Surrogate-model predictions

Crystal; Theory; Remark; Result
P63/mmc MgMoN2(0001) on I41/a CaMoO4(112); ML-estimated r²SCAN+rVV10; -; work of separation (WoS) 1.5 J/m²
orthorhombic Ru2Si(100)/cubic HfB12(110); ML-estimated r²SCAN+rVV10; -; work of separation (WoS) 5.39 J/m²
cubic YPt2(100)/cubic CoAl(110); ML-estimated r²SCAN+rVV10; -; work of separation (WoS) 3.26 J/m²
P63/mmc Ru(0001) on Fm-3m InTe(100); ML-estimated r²SCAN+rVV10; -; work of separation (WoS) 2.18 J/m²
cubic ThN(111)/cubic ZrRh3(111); ML-estimated r²SCAN+rVV10; -; work of separation (WoS) 4.25 J/m²
NiAl(110)–FeSi-type CoSi(110) interface; ML-estimated r²SCAN+rVV10; this method has passed no lab check, and failed one on pairs that react; interfacial cleavage energy 2.79 J/m²
tetragonal Pt2Si(112)/cubic InP(100); ML-estimated r²SCAN+rVV10; this method failed a lab check: work of separation; work of separation (WoS) 2.15 J/m²
hexagonal MoP(0001)/hexagonal Cr2AlC(10-10); ML-estimated r²SCAN+rVV10; -; work of separation (WoS) 3.17 J/m²
hexagonal VP(10-10)/orthorhombic Ta5B6(010); ML-estimated r²SCAN+rVV10; -; work of separation (WoS) 4.95 J/m²
tetragonal MnPd(001)/rhombohedral Sr2NI(0001); ML-estimated r²SCAN+rVV10; this method failed a lab check: work of separation; work of separation (WoS) 0.59 J/m²
Fm-3m LaMg3(110) on Im-3m Cr(110); ML-estimated r²SCAN+rVV10; -; work of separation (WoS) 2.7 J/m²
cubic Ge(111)/cubic AlP(111)A; ML-estimated r²SCAN+rVV10; -; work of separation (WoS) 1.58 J/m²